Rough figures, taken from calculations and perturbed at random

According to approximate DFT-HSE06, migration of the P interstitial in bixbyite yttrium oxide (net charge +5) (remark: r2SCAN's barrier changed by -0.50 eV from the smaller supercell to the larger, so it may not be converged in the cell's size) has a 3D migration barrier of 2.44 eV.